crystal, space group, functional, best-axis ρλ [×10⁻¹⁶ Ω m²]
Co5GeTe2, I4/mcm, ML-r²SCAN, 14.9
Co2ZrLa2B2N3, I4/mmm, ML-r²SCAN, 16.7
Sr2PdGe3, Fmmm, ML-r²SCAN, 20.6
TaNi2Mg2, Immm, ML-r²SCAN, 8.3